Output of a DFT surrogate for known or invented materials (not first-principles results):

Crystal	Space group	Case	Functional	Result
NbCrB	P-62m	(20-21) facet	ML-r²SCAN	adsorption energy of CO calculated with the r²SCAN functional -2.8 eV
Sr2ZnSi	Pnma	(100) surface	an ML model of the study of adsorption in HSE06+D4 (starting from r²SCAN's structures)	CO adsorption energy (HSE06+D4) -1.5 eV
W3MnS3	Cmcm	(001) facet	an ML model of the study of adsorption in HSE06 (starting from r²SCAN's structures)	E_ads(O) from HSE06 0.6 eV
LaFe2P2	I4/mmm	(001) surface	ML-RPBE	adsorption energy of atomic hydrogen at the GGA-RPBE level -0.4 eV
Zr3S3C5	P63/mmc	(0001) facet	an ML model of the study of adsorption in HSE06+D4 (starting from r²SCAN's structures)	CO adsorption energy (HSE06+D4) -0.3 eV
La9YSn2	P4/mmm	(100) facet	ML-RPBE	adsorption energy of atomic oxygen at the GGA-RPBE level -3.2 eV
ordered Mg0.2Zn0.8Te	P3m1	(11-20) facet	ML-RPBE	adsorption energy of atomic hydrogen at the GGA-RPBE level 1.5 eV
A15 Mo	-	(100) facet	ML-RPBE	adsorption energy of atomic oxygen at the GGA-RPBE level -1.7 eV